Machine-learning estimates, not calculations

ML-r2SCAN+rVV10 predicts that hexagonal cobalt (10-11)/Ag$_3$Sn (001) has an ideal work of separation of 2.6 J m-2.
ML-r2SCAN+rVV10 gives Fm-3m Ir(110) on P6/mmm MgB2(10-10) an ideal work of separation of 5.8 J m-2.
ML-r2SCAN+rVV10 predicts that tetragonal hafnium oxide (001)/NaTmS$_2$ (10-14) has an ideal work of separation of 0.7 J m-2.
ML-r2SCAN+rVV10 predicts that nickel(II) sulfide (11-20)/PrCd (100) has an ideal work of separation of 3.5 J m-2.
ML-r2SCAN+rVV10 gives P-3m1 TiS2(0001) on F-43m BeTe(110) an ideal work of separation of 0.2 J m-2.
ML-r2SCAN+rVV10 gives Pm-3m FeCo(110) on Pm-3n V3Ge(100) an ideal work of separation of 4.3 J m-2.
ML-r2SCAN+rVV10 gives tungsten disilicide (110)/scandium monosilicide (010) an ideal work of separation of 2.9 J m-2.
ML-r2SCAN+rVV10 predicts that trititanium aluminide (0001)/MgBe$_2$N$_2$ (0001) (remark: this method failed a lab check: work of separation) has an ideal work of separation of 2.4 J m-2.
ML-r2SCAN+rVV10 gives platinum (100)/cobalt aluminate (110) (remark: this method failed a lab check: work of separation) an ideal work of separation of 1.7 J m-2.
ML-r2SCAN+rVV10 gives the titanium carbide (110)–scandium (0001) interface (remark: this method has passed no lab check, and failed one on pairs that react) an ideal work of separation of 4.7 J m-2.
ML-r2SCAN+rVV10 gives R-3m Pt3Te4(0001) on Fm-3m Cu(100) an ideal work of separation of 1.5 J m-2.
ML-r2SCAN+rVV10 gives Pm-3m NdB6(111) on P42/mnm TaO2(100) an ideal work of separation of 1.6 J m-2.